{"formula": "InVNi", "sg": "Imma, orthorhombic", "xc": "ML-r²SCAN", "spin polarisation of current [%]": -6}
{"formula": "CaNi₁₀Zn₂", "sg": "P4/nmm, tetragonal", "xc": "ML-r²SCAN", "spin polarisation of current [%]": 52}